Q: What does ML-r²SCAN give for one boron and one iridium atom with their lattice sites swapped in Tb3Mg8Cu5B2Ir6 (space group P-4) (charge: 0)?
A: The formation energy of a close antisite pair is 1.5 eV.